Estimated by a model fitted to DFT

PbO (001)–TiN (001) interface by surrogate r2SCAN+rVV10 (remark: this method failed a lab check: a work of adhesion's change between two substrates) => work of interfacial separation per unit area 0.53 J/m2
rhombohedral Bi$_4$Se$_3$ (0001)/orthorhombic Zr$_3$AlN (001) interface by surrogate r2SCAN+rVV10 => interface separation energy 2.4 J/m2
P6/mmm YCu5(11-21) on Pm-3n V3Ge(110) by surrogate r2SCAN+rVV10 => interface separation energy 3.71 J/m2
CsCl-type PrHg (111)/trigonal CaMg$_2$N$_2$ (0001) interface by surrogate r2SCAN+rVV10 (remark: this method failed a lab check: work of separation) => interface separation energy 1.26 J/m2
R-3m PtCoO2(01-12) on P42/nmc HfO2(100) by surrogate r2SCAN+rVV10 (remark: this method failed a lab check: work of separation) => interface separation energy 1.48 J/m2
fluorite-type PtIn$_2$ (111)/α-Pt$_2$Si (112) interface by surrogate r2SCAN+rVV10 => interface separation energy 2.09 J/m2
CoO-ended PtCoO$_2$ (01−11)–Ce (111) interface by surrogate r2SCAN+rVV10 (remark: this method has passed no lab check, and failed one on pairs that react) => work of interfacial separation per unit area 4.05 J/m2
P63/mmc Ru(10-10) on Pa-3 CuS2(110) by surrogate r2SCAN+rVV10 => interface separation energy 3.43 J/m2
R-3m LiRhO2(10-14) on I4/mmm CaO2(001) by surrogate r2SCAN+rVV10 => interface separation energy 0.82 J/m2
NaCl (110)–Ga (010) interface by surrogate r2SCAN+rVV10 (remark: this method failed a lab check: a work of adhesion's change between two substrates) => work of interfacial separation per unit area 0.33 J/m2
hexagonal Pm (0001)/hexagonal Ho (0001) interface by surrogate r2SCAN+rVV10 => interface separation energy 2.28 J/m2
cubic PbSe (110)/orthorhombic Zn$_2$SnO$_4$ (101) [spinel (111)] interface by surrogate r2SCAN+rVV10 => interface separation energy 1.14 J/m2
Pm-3m TbHg(111) on Fm-3m Co(111) by surrogate r2SCAN+rVV10 => interface separation energy 3.11 J/m2
orthorhombic Nb$_2$C (100)/hexagonal Re (0001) interface by surrogate r2SCAN+rVV10 => interface separation energy 3.88 J/m2
Pm-3m AuZn(111) on Pm-3m HfIr3(100) by surrogate r2SCAN+rVV10 => interface separation energy 3.86 J/m2
monoclinic NbSb$_2$ (10-1)/tetragonal NbAs (001) interface by surrogate r2SCAN+rVV10 => interface separation energy 2.58 J/m2
orthorhombic SrRuO$_3$ (100)/tetragonal Hf$_5$Te$_4$ (110) interface by surrogate r2SCAN+rVV10 => interface separation energy 1.84 J/m2
orthorhombic SrSi$_6$N$_8$ (110)/cubic KCl (100) interface by surrogate r2SCAN+rVV10 => interface separation energy 0.52 J/m2
hcp Er (0001)/monoclinic ZnV$_2$O$_6$ (001) interface by surrogate r2SCAN+rVV10 (remark: this method failed a lab check: work of separation) => interface separation energy 3.5 J/m2
monoclinic MoO$_2$ (10-1)/monoclinic Te$_2$O$_5$ (001) interface by surrogate r2SCAN+rVV10 (remark: this method failed a lab check: work of separation) => interface separation energy 1.51 J/m2
antiperovskite Ti$_3$InN (111)/fcc Ni (100) interface by surrogate r2SCAN+rVV10 => interface separation energy 4.76 J/m2
cubic Ba$_2$MgWO$_6$ (100)/orthorhombic SrSnO$_3$ (010) interface by surrogate r2SCAN+rVV10 => interface separation energy 2.82 J/m2
orthorhombic SrSn (010)/α-Ga (001) interface by surrogate r2SCAN+rVV10 => interface separation energy 1.11 J/m2
cubic LaMg$_2$ (100)/hexagonal LaGa$_2$ (10-12) interface by surrogate r2SCAN+rVV10 => interface separation energy 2.07 J/m2
hexagonal Hf$_5$Si$_3$ (10-11)/rhombohedral RbSmO$_2$ (0001) interface by surrogate r2SCAN+rVV10 (remark: this method failed a lab check: work of separation) => interface separation energy 0.45 J/m2
cubic LiZn (110)/orthorhombic Y$_3$TaO$_7$ (100) interface by surrogate r2SCAN+rVV10 (remark: this method failed a lab check: work of separation) => interface separation energy 1.42 J/m2
rhombohedral AlF$_3$ (01-12)/Ruddlesden-Popper Ba$_2$ZrS$_4$ (001) interface by surrogate r2SCAN+rVV10 => interface separation energy 0.76 J/m2
hexagonal PtSn (10-10)/tetragonal NbP (001) interface by surrogate r2SCAN+rVV10 => interface separation energy 2.91 J/m2
I4/mmm In(001) on P4/mmm FePt(100) by surrogate r2SCAN+rVV10 => interface separation energy 2.88 J/m2
Cmcm CsCuO(110) on P63mc InN(10-10) by surrogate r2SCAN+rVV10 => interface separation energy 0.73 J/m2
P4/mmm MnAl(001) on Fm-3m Co(111) by surrogate r2SCAN+rVV10 => interface separation energy 4.53 J/m2
Pm-3m Sc3InN(110) on R-3m RbYS2(10-14) by surrogate r2SCAN+rVV10 (remark: this method failed a lab check: work of separation) => interface separation energy 0.98 J/m2